Neural-network predictions.

According to ML-HSE06 + spin-orbit coupling, the AlGaAs (Al fraction 0.1875)–InGaP (In fraction 0.625) heterointerface, (110) orientation, at the in-plane lattice constant of GaAs has a predicted energy gap of the first layer of 1.54 eV.

According to ML-HSE06 + spin-orbit coupling, AlAs0.125Sb0.875/In0.6875Al0.125Ga0.1875As on AlAs0.375Sb0.625(001) has a predicted energy gap of the first layer of 1.35 eV.

At the ML-HSE06 + spin-orbit coupling level, Si0.71875Ge0.28125/Si0.75Ge0.25 on Si(001) shows a predicted energy gap of the first layer of 0.91 eV.

According to ML-HSE06 + spin-orbit coupling, the In0.75Al0.1875Ga0.0625As0.9375Sb0.0625–AlGaSb (Al fraction 0.4375) heterointerface, (001) orientation, at the in-plane lattice constant of GaSb has a predicted energy gap of the first layer of 0.439 eV.